| crystal | space group | functional | width of hyperbolic range [eV] |
|---|---|---|---|
| tetragonal YIrCuSi2 | No. 119 | ML-r2SCAN | 0.00 |
| orthorhombic Ni4Cu5 | No. 71 | ML-r2SCAN | 0.00 |
| orthorhombic ScCrSi2 | No. 38 | ML-r2SCAN | 0.00 |
| HfNi4ZnAl2 | R-3m | ML-r2SCAN | 0.00 |
| La4Pd2Bi5 | C2/m | ML-r2SCAN | 0.00 |
| monoclinic Ac2Ag3Au2 | No. 12 | ML-r2SCAN | 0.00 |
| triclinic Mo9Ni7P6 | No. 2 | ML-r2SCAN+rVV10 | 0.00 |
| orthorhombic EuZrTe3 | No. 62 | ML-r2SCAN | 0.00 |
| tetragonal CaTi4AlSi3B4 | No. 123 | ML-r2SCAN | 0.00 |
| tetragonal VBr3Ru4 | No. 123 | ML-r2SCAN | 0.02 |
| Ca12CuAg3Bi2N6 | Amm2 | ML-r2SCAN | 0.65 |
| monoclinic Pd2PtCd2Au2 | No. 12 | ML-r2SCAN | 0.00 |
| Pt5B | P21/c | ML-r2SCAN | 0.00 |
| orthorhombic Zr3TiV8F4 | No. 36 | ML-r2SCAN | 0.00 |
| Mg4PdSn | C2/c | ML-r2SCAN | 0.00 |
| tetragonal VNi5Al4 | No. 123 | ML-r2SCAN | 0.00 |
| orthorhombic Ca3Ag2Ga4 | No. 59 | ML-r2SCAN | 0.00 |
| BaPt2CuGe4 | R-3m | ML-r2SCAN | 0.00 |
| orthorhombic Ba4NiBi10Pd2 | No. 31 | ML-r2SCAN+rVV10 | 0.00 |
| orthorhombic Pd5GaSn2 | No. 55 | ML-r2SCAN | 0.00 |
| tetragonal Ti8V4SiGe2Ru3 | No. 81 | ML-r2SCAN | 0.00 |
| tetragonal Ti4C5 | No. 87 | ML-r2SCAN | 0.00 |
| monoclinic RbCuPaS4 | No. 11 | ML-r2SCAN | 0.71 |
| YHf4Ru5 | P4/mmm | ML-r2SCAN | 0.00 |
| trigonal Ca4Ru5Ga | No. 156 | ML-r2SCAN | 0.05 |
| V2NbN2 | C2/c | ML-r2SCAN | 0.00 |
| orthorhombic Cu12Ir9Pd8Au3 | No. 71 | ML-r2SCAN | 0.00 |
| MgPd5Sb | P-3m1 | ML-r2SCAN | 0.00 |
| orthorhombic Mg2CPdGa4 | No. 38 | ML-r2SCAN | 0.00 |
| monoclinic Ba4MgGa3 | No. 3 | ML-r2SCAN | 0.00 |
| orthorhombic Y2IrSnGe | No. 59 | ML-r2SCAN | 0.00 |
| tetragonal Au2Pt3Ag | No. 99 | ML-r2SCAN | 0.00 |